Formula	Theory	Remark	Electron barrier [eV]
monolayer BiOCl on Cd(0001)	ML-r²SCAN+rVV10 with HSE06 band edges	this method failed a lab check	-0.36
Td-MoTe2/1L-Bi2Te3 junction	ML-r²SCAN+rVV10 with HSE06 band edges	this method failed a lab check	-0.20
WSi2(110)/1L-MoTe2 junction	ML-r²SCAN+rVV10 with HSE06 band edges	this method failed a lab check	0.55
PdBi2/1L-PbI2 junction	ML-r²SCAN+rVV10 with HSE06 band edges	this method failed a lab check	-0.31
As(0001)/1L-PtSe2 junction	ML-r²SCAN+rVV10 with HSE06 band edges	this method failed a lab check	0.42
Ca2N/1L-PdS2 junction	ML-r²SCAN+rVV10 with HSE06 band edges	this method failed a lab check	0.69
In(101)/1L-SnS junction	ML-r²SCAN+rVV10 with HSE06 band edges	this method failed a lab check	0.76
Mg(10-10)/1L-HfSe2 junction	ML-r²SCAN+rVV10 with HSE06 band edges	this method failed a lab check	0.16
monolayer PtS2 on Au(111)	ML-r²SCAN+rVV10 with HSE06 band edges	this method failed a lab check	0.85
VN(100)/1L-phosphorene junction	ML-r²SCAN+rVV10 with HSE06 band edges	this method failed a lab check	0.21
PtTe2/1L-phosphorene junction	ML-r²SCAN+rVV10 with HSE06 band edges	this method failed a lab check	0.53
monolayer arsenene on Co(0001)	ML-r²SCAN+rVV10 with HSE06 band edges	this method failed a lab check	0.74
Sc(0001)/1L-PtTe2 junction	ML-r²SCAN+rVV10 with HSE06 band edges	this method failed a lab check	1.00
ZrN(100)/1L-HfSe2 junction	ML-r²SCAN+rVV10 with HSE06 band edges	this method failed a lab check	0.13
VSe2/1L-SnS2 junction	ML-r²SCAN+rVV10 with HSE06 band edges	this method failed a lab check	0.35
Ru(0001)/1L-ZrNCl junction	ML-r²SCAN+rVV10 with HSE06 band edges	this method failed a lab check	0.10
TiS2/1L-WSi2N4 junction	ML-r²SCAN+rVV10 with HSE06 band edges	this method failed a lab check	2.38
HfTe2/1L-WS2 junction	ML-r²SCAN+rVV10 with HSE06 band edges	this method failed a lab check	1.06
In(001)/1L-phosphorene junction	ML-r²SCAN+rVV10 with HSE06 band edges	this method failed a lab check	0.35
Ti2CCl2/1L-WSSe (Se side down) junction	ML-r²SCAN+rVV10 with HSE06 band edges	this method failed a lab check	1.45
Mg(0001)/1L-ZrS3 junction	ML-r²SCAN+rVV10 with HSE06 band edges	this method failed a lab check	0.01
monolayer ZrS2 on Rh(110)	ML-r²SCAN+rVV10 with HSE06 band edges	this method failed a lab check	0.65
Ti(10-11)/1L-GaTe junction	ML-r²SCAN+rVV10 with HSE06 band edges	this method failed a lab check	0.97
Ti(10-11)/1L-MoSSe (Se side down) junction	ML-r²SCAN+rVV10 with HSE06 band edges	this method failed a lab check	0.94